Machine-learning estimates, not calculations

MnPt(101) grown on Nb2Se3(10-1) was studied in ML-estimated r2SCAN+rVV10, where its work of separation equals 1.19 J/m².

SrBr2(100) grown on Ba2NF(0001) was studied in ML-estimated r2SCAN+rVV10, where its work of separation equals 0.76 J/m².

Within ML-estimated r2SCAN+rVV10, Nb5Te4(110) grown on LuS(100) is found to have a work of separation of 0.9 J/m².

I4/mcm Ta2B(001) on Pm-3m CoGa(110) was studied in ML-estimated r2SCAN+rVV10, where its work of separation equals 4.21 J/m².

Ti2GaC(0001) grown on V3B4(001) was studied in ML-estimated r2SCAN+rVV10, where its work of separation equals 4.49 J/m².

Be(0001) on CaSnO3(001) (orthorhombic perovskite structure) was studied in ML-estimated r2SCAN+rVV10 (remark: this method failed a lab check: a work of adhesion's change between two substrates), where its work of separation equals 2.65 J/m².

VB(111) grown on Yb(111) was studied in ML-estimated r2SCAN+rVV10, where its work of separation equals 2.6 J/m².

Within ML-estimated r2SCAN+rVV10, TaRuSb(110) grown on monoclinic Al2O3(100) is found to have a work of separation of 0.62 J/m².

RbErS2(0001) grown on Au2O3(010) was studied in ML-estimated r2SCAN+rVV10, where its work of separation equals 0.72 J/m².

ThTe(110) grown on orthorhombic CaSnO3(001) was studied in ML-estimated r2SCAN+rVV10 (remark: this method failed a lab check: work of separation), where its work of separation equals 4.03 J/m².

Within ML-estimated r2SCAN+rVV10, CoSn(20-21) grown on Ir(111) is found to have a work of separation of 4.01 J/m².

P4/nmm CuMnAs(100) on Fm-3m Ag(110) was studied in ML-estimated r2SCAN+rVV10, where its work of separation equals 1.89 J/m².